ML estimates (not calculations):

Crystal; Method; Remark; Interfacial work of separation [J/m^2]
bilayer CeTe3; ML-r2SCAN+rVV10; this method failed a lab check; 0.369
bilayer Al2Si2N5(NH)4 (group 1); ML-r2SCAN+rVV10; this method failed a lab check; 0.377
bilayer YOF; ML-r2SCAN+rVV10; this method failed a lab check; 0.402
bilayer YCl(SeH)2; ML-r2SCAN+rVV10; this method failed a lab check; 0.341